## tetragonal VNi9Ga2 (#123)
ML-r2SCAN results
unscreened intraband plasma energy: 2.42 eV

## La4Bi2VN2 (C2/m)
ML-r²SCAN+rVV10 results
C44: 38.9 GPa